Surrogate-model predictions

compound, theory, remark, work of separation [J/m²]
CuAu(101) on Ca-ended CaZrO3(010) (orthorhombic perovskite structure), estimated r²SCAN+rVV10, this method failed a lab check: a work of adhesion's change between two substrates, 1.02
3C-Ag(111)/orthorhombic TiGe₂(010) interface, estimated r²SCAN+rVV10, -, 1.97
tetragonal BaNb₄O₆(001)/emplectite BiCuS₂(001) interface, estimated r²SCAN+rVV10, this method failed a lab check: work of separation, 0.95
antifluorite Rh₂P(100)/oP₁₀-CrB₄(101) interface, estimated r²SCAN+rVV10, -, 4.62
cubic Li₂S(111)/tetragonal SnO₂(101) interface, estimated r²SCAN+rVV10, -, 0.92
Pm-3m SrZrO3(100) on R-3m KYS2(10-14), estimated r²SCAN+rVV10, -, 1.48
α-Tl(0001)/hexagonal PtSn(10-10) interface, estimated r²SCAN+rVV10, -, 1.3
rutile-type IrO₂(100)/chalcopyrite CuInTe₂(110) interface, estimated r²SCAN+rVV10, this method failed a lab check: work of separation, 1.49
fluorite-type BaF₂(110) with a Na(110) overlayer, estimated r²SCAN+rVV10, this method failed a lab check: a work of adhesion's change between two substrates, 0.37
Cmcm TiSi2(010) on I4/mcm Co2B(211), estimated r²SCAN+rVV10, -, 4.27
baryte-type BaSO₄(100) with a Ce(001) overlayer, estimated r²SCAN+rVV10, this method failed a lab check: a work of adhesion's change between two substrates, 0.89
cubic ScS(100)/rhombohedral KDyS₂(10-14) interface, estimated r²SCAN+rVV10, this method failed a lab check: work of separation, 0.62
hexagonal Tc(10-10)/cubic TiN(100) interface, estimated r²SCAN+rVV10, -, 2.74
cubic SrTe(100)/trigonal SiO₂(10-11) interface, estimated r²SCAN+rVV10, -, 1.34
cubic CuI(110)/monoclinic Cu₂SiS₃(010) interface, estimated r²SCAN+rVV10, -, 0.22
trigonal Ti₃O(0001)/cubic TbHg(111) interface, estimated r²SCAN+rVV10, -, 3.21
tetragonal Mo₃B₂(100)/tetragonal Cr₅B₃(112) interface, estimated r²SCAN+rVV10, -, 5.63
hexagonal Mg(0001)/anti-ThCr2Si2-type Gd₂BiO₂(001) interface, estimated r²SCAN+rVV10, -, 1.57
CsCl-type TbMg(110)/tetragonal Rb₂HgO₂(110) interface, estimated r²SCAN+rVV10, this method failed a lab check: work of separation, 2.05
P4/mmm BaNb4O6(001) on Fm-3m GeTe(100), estimated r²SCAN+rVV10, this method failed a lab check: work of separation, 1.05
Pbcn W2C(111) on P4/nmm HfSiS(001), estimated r²SCAN+rVV10, -, 2.02
tetragonal Ta₃B₂(110)/cubic Co₂MnSi(110) interface, estimated r²SCAN+rVV10, -, 4.65
Os(0001) on B-ended W2B(001) (CuAl2 structure), estimated r²SCAN+rVV10, "this method has passed no lab check, and failed one on pairs that react", 4.92
cubic Yb(111)/CrSi2-type TaGe₂(10-10) interface, estimated r²SCAN+rVV10, -, 2.45
tetragonal NbP(001)/TiSi₂(111) (Fddd) interface, estimated r²SCAN+rVV10, -, 3.64
trigonal CaMg₂As₂(10-11)/trigonal SnSe₂(0001) interface, estimated r²SCAN+rVV10, -, 0.45
trigonal ZrSe₂(0001)/tetragonal CuInS₂(101) interface, estimated r²SCAN+rVV10, -, 0.25
tetragonal FePt(100)/rhombohedral perovskite LaCuO₃(01-12) interface, estimated r²SCAN+rVV10, -, 4.34
Fm-3m GeTe(110) on F-43m BN(110), estimated r²SCAN+rVV10, -, 0.33
orthorhombic FeAl₆(100)/cubic Mg₂Si(110) interface, estimated r²SCAN+rVV10, this method failed a lab check: work of separation, 1.54
body-centered cubic Mo(110)/rhombohedral AgScO₂(11-20) interface, estimated r²SCAN+rVV10, this method failed a lab check: work of separation, 2.24
P-4m2 AlInAs2(112) [zincblende (110)] on Fm-3m Rb2Se(110), estimated r²SCAN+rVV10, -, 0.64